Calculated results with some random noise added

crystal & symmetry & case & functional & remark & result \\
\hline
beta-Si$_3$N$_4$ & - & N vacancy & approximate HSE06 & - & (+1/0) CTL above the VBM 3.22 eV \\
HfZrO4 & Pc & Sc on Hf's site next to Ti on Hf's site, an ordered alloy & approximate HSE06 & - & (0/−1) CTL above the VBM 1.23 eV \\
monoclinic HfO2 & P21/c & In on Hf's site next to interstitial F & approximate HSE06 & In_Hf–F_i(0) can rearrange into a lower defect; the host may rearrange around In_Hf–F_i(0); In_Hf–F_i can rearrange into a lower defect & (0/−2) CTL above the VBM 1.75 eV \\
monoclinic Ga$_2$O$_3$ & - & H interstitial defect neighboring a Ge atom occupying a Ga lattice site & approximate HSE06 & - & (+2/0) CTL above the VBM 4.06 eV \\